Machine-learning estimates for possibly hypothetical materials

Calculations on Au1 Ga1 Mn1 [P2/m, monoclinic] with ML-DFT-HSE06 yield a predicted energy band gap of 0.00 eV.